Rough figures, taken from calculations and perturbed at random

{"compound": "β-Ga2O3", "system": "Sn_Ga-Zn_Ga complex", "method": "approximate HSE06", "E(+2/+1) − E_VBM [eV]": -0.12}
{"compound": "m-ZrO2", "system": "complex of C on the O site and a Ge atom occupying a Zr site", "method": "approximate HSE06", "+2/-2 charge-state transition energy above the VBM [eV]": 2.94}
{"compound": "polar orthorhombic HfO2", "system": "first-neighbour pair formed by a single Hf vacancy and a single Ti atom replacing Hf", "method": "approximate HSE06", "remark": "the host may rearrange around Ti_Hf–v_Hf(-1); Ti_Hf–v_Hf can rearrange into a lower defect", "-1/-2 thermodynamic level (from VBM) [eV]": 1.93}